Rough figures, taken from calculations and perturbed at random.

Approximate PBE0 E(2+/3+) - E_VBM for Ga on Si's site next to S on O's site in alpha-quartz SiO2 (P3221) (remark: Ga_Si–S_O(+3) has rearranged away from the named sites; Ga_Si–S_O(+3) may not be converged): 0.93 eV.
For Zn substituting for Ga or In at the In0.25Ga0.75N/GaN(0001) interface (2.85×10¹⁴ atoms/cm²), the ΔE_seg (GaN bulk → interface) expected from approximate r2SCAN is about -0.1 eV.
In approximate r2SCAN, the ΔE_seg (Si0.5Ge0.5 bulk → interface) associated with Ga substituting for Ge or Si at the Si0.5Ge0.5/Si(110) heterointerface (0.6×10¹⁴ atoms/cm²) (remark: the alloy is an ordered stand-in) is about 0.08 eV.
According to approximate r²SCAN+rVV10, the separation work for a film of Cr(110) on MgF2(100) (remark: this method failed a lab check: a work of adhesion's change between two substrates) equals 0.12 J/m2.
Property: work of separation with slabs frozen at the interface geometry; system: a film of Sb3Pb on SiO2 (remark: a learned potential made the glass); approximate r2SCAN value: 0.50 J/m2.
Density functional theory with approximate r²SCAN (VASP, relaxed, spin orbit: False) puts the ΔΦ_Bn for Sb_Si in the film at the a-Ti0.50Si0.50/Si interface (sample 23, site 10, neighbors: 7 Ti, 1 Si) at -0.01 eV.
The approximate r²SCAN+rVV10 with HSE06 band edges prediction for the conduction band offset E_c(CaI2) − E_c(SnS) of 1L-CaI2/1L-SnS is about 0.66 eV.
For Al substituting for Ge or Si at the Si0.75Ge0.25/Si(110) heterointerface (1.19×10¹⁴ atoms/cm²) (remark: the alloy is an ordered stand-in), approximate r2SCAN gives the ΔE_seg (Si0.75Ge0.25 bulk → interface) as 0.03 eV.
As for rhombohedral Bi4Te3(10-14) grown on SiO2(101) [I-42d], the conduction band offset E_c(Bi4Te3) − E_c(SiO2) with approximate r²SCAN+rVV10 with HSE06 band edges comes out at about -2.9 eV.
For interstitial chlorine at the interface of Si0.5Ge0.5 grown on (001)-oriented silicon (1.69×10¹⁴ atoms/cm²) (remark: the alloy is an ordered stand-in), the ΔE_seg (Si0.5Ge0.5 bulk → interface) expected from approximate r2SCAN is 0.02 eV.
Within the approximate HSE06 approximation, the segregation energy relative to bulk silicon for the GaP/Si(001) heterojunction with Al replacing an interfacial Si atom (1.69×10¹⁴ atoms/cm²) takes the value about -1.10 eV.
Using approximate HSE06 + SOC, we find that the valence band offset E_v(GaAs0.5Sb0.5) − E_v(In0.25Al0.75As0.8125Sb0.1875) for the GaAsSb (50% Sb)–In0.25Al0.75As0.8125Sb0.1875 heterointerface, strained to InP (001) is about 0.53 eV.
Result for substitutional C on Ge or Si sites at the Si/Si0.75Ge0.25(001) heterointerface (1.66×10¹⁴ atoms/cm²) (remark: the alloy is an ordered stand-in), approximate r2SCAN level, shift in band alignment of silicon with respect to Si0.75Ge0.25: 0.0 eV.
For a system consisting of Sb(Ge)-Si(Ge) in rutile GeO2 (P42/mnm), the approximate HSE06 binding energy of the complex (neutral defects, positive if bound) is 0.13 eV.
